Surrogate-model predictions

At the ML-HSE06 level, interstitial iron complexed with aluminum replacing tin in rutile tin(IV) oxide (remark: shallow levels aren't counted) shows a trap level Et − Ev (0/+) of 2.49 eV. At the ML-predicted r2SCAN level, Ni_{i} migration in 4H-carborundum (space group P6_3mc, hexagonal) (q = +2) shows a migration barrier of 2.26 eV.